Estimates for ideal, clean interfaces

surrogate r2SCAN+rVV10 predicts that Pm-3m ScRh3(100) on Fm-3m VH2(111) has a work of separation of 3.7 J/m².
surrogate r2SCAN+rVV10 gives a rhombohedral NiS(11-20)/β-Mo<sub>2</sub>N(100) stack a work of separation of 2.44 J/m².
surrogate r2SCAN+rVV10 predicts that Im-3m Cs(100) on I4/mmm Ba2ZrO4(001) (remark: this method failed a lab check: work of separation) has a work of separation of 0.21 J/m².
surrogate r2SCAN+rVV10 gives Im-3m W(100) on I4/mcm Cr5B3(101) a work of separation of 6.12 J/m².
surrogate r2SCAN+rVV10 predicts that Rh(001) deposited on V<sub>2</sub>C(110) (ζ-Fe2N type) (remark: this method has passed no lab check, and failed one on pairs that react) has a work of separation of 5.53 J/m².
surrogate r2SCAN+rVV10 gives a fluorite-type PtIn<sub>2</sub>(110)/ZrSi2-type HfGe<sub>2</sub>(001) stack a work of separation of 1.8 J/m².
surrogate r2SCAN+rVV10 predicts that a hexagonal SrAgP(0001)/rhombohedral Bi<sub>2</sub>Te<sub>3</sub>(0001) stack has a work of separation of 0.83 J/m².
surrogate r2SCAN+rVV10 predicts that a hexagonal Hf(0001)/perovskite KMgH<sub>3</sub>(110) stack (remark: this method failed a lab check: work of separation) has a work of separation of 1.98 J/m².
surrogate r2SCAN+rVV10 gives a cubic Ca(100)/rock-salt KI(100) stack (remark: this method failed a lab check: work of separation) a work of separation of 0.21 J/m².
surrogate r2SCAN+rVV10 gives P21212 Pd7Se4(110) on P63/mmc PtSn(10-10) a work of separation of 2 J/m².
surrogate r2SCAN+rVV10 gives an AlB2-type ThNi<sub>2</sub>(10-10)/hexagonal HfB<sub>2</sub>(0001) stack a work of separation of 5.33 J/m².
surrogate r2SCAN+rVV10 gives an orthorhombic Zr<sub>2</sub>Se(010)/hexagonal K<sub>3</sub>Sb(10-10) stack (remark: this method failed a lab check: work of separation) a work of separation of 0.71 J/m².
surrogate r2SCAN+rVV10 predicts that Pm-3m FeNi3(110) on P63/mmc Ru(0001) has a work of separation of 4.43 J/m².
surrogate r2SCAN+rVV10 gives Pm-3m BaMoO3(100) on Im-3m K(100) a work of separation of 0.83 J/m².
surrogate r2SCAN+rVV10 gives Pd(001) deposited on GeO<sub>2</sub>(0001) (quartz structure) (remark: this method failed a lab check: a work of adhesion's change between two substrates) a work of separation of 0.55 J/m².
surrogate r2SCAN+rVV10 gives a TiSi<sub>2</sub>(010) [Cmcm]/orthorhombic Ca<sub>2</sub>Sn(100) stack (remark: this method failed a lab check: work of separation) a work of separation of 1.43 J/m².
surrogate r2SCAN+rVV10 predicts that Al(001) deposited on BiOCl(001) (matlockite type) (remark: this method failed a lab check: a work of adhesion's change between two substrates) has a work of separation of 0.28 J/m².
surrogate r2SCAN+rVV10 predicts that a TaN(11-20) [P-62m]/tetragonal K<sub>2</sub>UO<sub>4</sub>(001) stack (remark: this method failed a lab check: work of separation) has a work of separation of 0.46 J/m².
surrogate r2SCAN+rVV10 gives a hexagonal Ti<sub>2</sub>GaC(0001)/CsCl-type SmRh(111) stack a work of separation of 3.75 J/m².
surrogate r2SCAN+rVV10 predicts that an orthorhombic Cu<sub>2</sub>GeTe<sub>3</sub>(121)/cubic Ir(111) stack has a work of separation of 2.48 J/m².
surrogate r2SCAN+rVV10 gives P6/mmm AlB2(10-11) on P21/m Nb2Se3(10-1) a work of separation of 0.59 J/m².
surrogate r2SCAN+rVV10 gives a tetragonal Nb<sub>4</sub>N<sub>5</sub>(100)/zircon-type TbAsO<sub>4</sub>(100) stack (remark: this method failed a lab check: work of separation) a work of separation of 1.61 J/m².
surrogate r2SCAN+rVV10 gives a tetragonal CoPt(101)/MAX-phase Ti<sub>2</sub>AlN(10-10) stack a work of separation of 2.74 J/m².
surrogate r2SCAN+rVV10 predicts that I4/mcm Mo2B(101) on R-3c LaAlO3(11-20) (remark: this method failed a lab check: work of separation) has a work of separation of 2.22 J/m².